* Mn2VAl(111) (space group Fm-3m): ML-r²SCAN surface energy 2.23 J/m²
* Y2Au3Zn(102) (space group Fmmm): ML-r²SCAN work function 3.55 eV
* LiNi2O4 spinel(111): ML-r²SCAN surface energy 1.34 J/m²
* Y4Zr3O12 (space group P-1), O vacancy hopping, ion charge: -2, path: the easiest: ML-HSE06 on a learned potential's paths migration barrier 0.82 eV